LuHf4Zr2AlN10 [No. 36] by ML-DFT-HSE06 → electronic permittivity 7.46
junction between β-Al0.75In0.5Ga0.75O3 and β-Ga1.75Al0.25O3, strained to β-Al2Se3 (001) by an ML model of a dielectric-dependent hybrid + spin-orbit coupling (remark: this method failed a lab check) → electron barrier from the first layer into the second 0.14 eV
amorphous P0.51Si0.25B0.24Ox by ML-r2SCAN+rVV10 (remark: a learned potential made the glass) → density 2.36 g/cm³
Ni6Ir2Zn [No. 12] by ML-DFT-r2SCAN → plasma frequency 3.97 eV
rhenium(0001) coating on Sn-terminated orthorhombic perovskite-structured strontium stannate (010) by ML-r2SCAN+rVV10 (remark: this method failed a lab check) → work of separation 2.39 J/m²
HfNiRh2 [P4/mmm], (111) surface by ML-DFT-r2SCAN → work function 4.56 eV
Nb4V8Si3B3C6 [No. 123] by ML-DFT-r2SCAN → formation energy -0.65 eV per atom
ScMn [P4/mmm], (001) surface by ML-DFT-r2SCAN → work function 3.19 eV
BAs3O6N2 [Pm] by ML-DFT-r2SCAN → estimated band gap 4.09 eV
Ba2MgPd6 [No. 225] by ML-DFT-r2SCAN → formation energy -0.51 eV per atom
GaAl8N9 [No. 156] by ML-DFT-r2SCAN → formation energy -1.53 eV per atom
VCu2P3 [No. 26] by ML-DFT-HSE06 → estimated band gap 0.00 eV
Zr4Co4SnSb3 [No. 215] by ML-DFT-r2SCAN → estimated band gap 0.00 eV
AgCu8B27As18Se18 (113) [No. 115] by ML-DFT-r2SCAN → ionization energy 4.99 eV
Sn2V2O4(SO3)3 [No. 14] by ML-DFT-r2SCAN → electron effective mass 17.2 electron masses
GeRu2Sb2 [No. 76] by ML-DFT-r2SCAN → plasma frequency 0.92 eV
K4BaCdPb2 [No. 12] by ML-DFT-HSE06 → estimated band gap 0.18 eV
WScAsO [No. 129] by ML-DFT-r2SCAN → formation energy -1.62 eV per atom
amorphous Fe0.66B0.26Al0.08 by ML-DFT-r2SCAN (remark: a learned potential made the glass) → density 6.78 g/cm³
CaAl7O12 (211) [No. 204] by ML-DFT-r2SCAN → surface energy 1.64 J/m²
BaTi8O6 (001) [No. 10] by ML-DFT-r2SCAN → work function 1.94 eV
Ra2YbBiO6 [No. 225] by ML-DFT-HSE06 → formation energy -2.32 eV per atom
Pd(001) on Na2O(110) (antifluorite structure) by ML-r2SCAN+rVV10 with HSE06 band edges → electron barrier 1.36 eV
junction between AlP0.3125As0.6875 and Ga0.375In0.625P, strained to GaAs (001) by ML-HSE06 + spin-orbit coupling (remark: this method failed a lab check) → electron barrier from the first layer into the second 0.04 eV
CaPbTe2 [R-3m] by ML-DFT-r2SCAN → electronic permittivity 9.9
CaMo2O5 [Cmcm], at 300 K by ML-r2SCAN+U → isotopically pure lattice thermal conductivity 5.6 W/(m K)
KCu2S3 [No. 7] by ML-r2SCAN+rVV10 → estimated band gap 0.00 eV
cadmium sulfide (10-10)/CuAl interface by ML-r2SCAN with HSE06 band edges (remark: this method failed a lab check) → electron barrier 0.07 eV
scandium trialuminide (111) coating on lithium niobate-structured lithium tantalate (10−10) by ML-r2SCAN+rVV10 with HSE06 band edges → electron barrier 0.79 eV
amorphous Te0.46Ge0.21Se0.2Sb0.13 by ML-r2SCAN+rVV10 (remark: a learned potential made the glass) → Young's modulus 19.6 GPa
amorphous As27Te32Se41 by ML-r2SCAN with HSE06's shift (remark: a learned potential made the glass; this method failed a lab check) → estimated Tauc gap 0.98 eV
amorphous Sb11Si3S86 by ML-DFT-HSE06 (remark: a learned potential made the glass) → estimated gap without tail states 2.58 eV